# Neural-network predictions for materials that may not exist

| Crystal | Symmetry | Case | Functional | Remark | Acceptor ionization energy (0/−) [eV] |
|---|---|---|---|---|---|
| AgGaO2 | R-3m | Sc on Ga's site | ML-r2SCAN with HSE06 band edges | further charges may be stable | 2.75 |
| CuZn2GaS4 | I-42m | Sn on S's site | ML-HSE06 | further charges may be stable | 1.67 |
| Na6CdCl8 | Fm-3m | Pd on Cd's site | ML-r2SCAN with HSE06 band edges | further charges may be stable | 4.22 |
| germanium(II) selenide | Pnma | F_Se | ML-r2SCAN+rVV10 with HSE06 band edges | further charges may be stable | 1.01 |
| Ba5AgGe4N9 | P63/mmc | N_Ba | ML-r2SCAN with HSE06 band edges | further charges may be stable | 0.94 |
| AcWO4Br | C2/m | Se on Br's site | ML-DD-RSH-CAM | further charges may be stable | 3.12 |
| Mg2Zn3SeS4 | I-4m2 | V_Se | ML-r2SCAN with HSE06 band edges | further charges may be stable | 3.27 |
| La2Si2O7 | C2/m | Ni on La's site | ML-HSE06 | further charges may be stable | 0.83 |
| RuSiO6 | P-1 | Dy on Ru's site | ML-r2SCAN with HSE06 band edges | further charges may be stable; 4f levels left out | 1.52 |
| CsBaYSi2O7 | P21/c | V_Ba | ML-DD-RSH-CAM | further charges may be stable | 2.01 |
| Fe4CO4 | Cmc21 | V_O | ML-HSE06 | further charges may be stable | 2.21 |
| FeVO4 | Cmcm | N on O's site | ML-HSE06 | further charges may be stable | 1.78 |
| ScAl7P8 | P-4m2 | P_i | ML-HSE06 | further charges may be stable | 1.44 |
| Sr3(BO3)As | P63/mmc | O_As | ML-r2SCAN with HSE06 band edges | further charges may be stable | 2.45 |
| SrTiN2 | P4/nmm | Li_Sr | ML-DD-RSH-CAM | further charges may be stable | 0.19 |
| AgCd2GaSe4 | I-42m | Li_Cd | ML-r2SCAN+rVV10 with HSE06 band edges | further charges may be stable | 0.08 |